Mn₄Ni₁₅Zn (P4/mmm) was studied in ML-PBEsol, where its predicted band gap equals 0.00 eV.
TiTaVRh (Pmmm) was studied in ML-r2SCAN, where its predicted band gap equals 0.00 eV.
AgAuF₃ (P2₁/c) was studied in ML-r2SCAN, where its predicted band gap equals 0.93 eV.
FMgAl₂ (F4̄3m) was studied in ML-r2SCAN, where its predicted band gap equals 0.00 eV.
Within ML-r2SCAN, Ti₃Cu₂Ag₂ (C2/m) is found to have a predicted band gap of 0.00 eV.
Within ML-r2SCAN, Zr₂Pt₂In (P4/mbm) is found to have a predicted band gap of 0.00 eV.
RuRhSb₆ (C2/m) was studied in ML-r2SCAN, where its predicted band gap equals 0.00 eV.
Al₄GeP₃ (P4̄m2) was studied in ML-r2SCAN, where its predicted band gap equals 0.00 eV.
Within ML-r2SCAN+rVV10, Zn₂InTe₂As (Pmm2) is found to have a predicted band gap of 0.94 eV.
AuVCl₆ (P2₁/c) was studied in ML-r2SCAN+U+rVV10, where its predicted band gap equals 0.99 eV.
Within ML-r2SCAN, LiTi₂S₃Cl₃ (Cc) is found to have a predicted band gap of 1.10 eV.
MoGa₄B₂P (I4/mcm) was studied in ML-r2SCAN, where its predicted band gap equals 0.00 eV.
ZrSe (Fm3̄m) was studied in ML-r2SCAN, where its predicted band gap equals 0.00 eV.
Within ML-r2SCAN, Sr₄₀Sn₆Ge₁₈ClF₃ (R3) is found to have a predicted band gap of 0.46 eV.
Nd2UO6 (P321) was studied in ML-r2SCAN+U (remark: 4f levels left out), where its predicted band gap equals 2.40 eV.
C₁₀H₁₂ClNO (P1̄) was studied in ML-r2SCAN+rVV10, where its predicted band gap equals 3.33 eV.